ML estimates for materials that may not exist (not calculations):

ML-r2SCAN+rVV10 gives amorphous Ge9Sb6Se54Te31 (remark: a learned potential made the glass) a formation energy per atom (E_form) of -0.02 eV atom⁻¹.
ML-r2SCAN+rVV10 predicts that amorphous Ag70Al16Ba14 oxide (remark: a learned potential made the glass) has a formation energy per atom (E_form) of -1.45 eV atom⁻¹.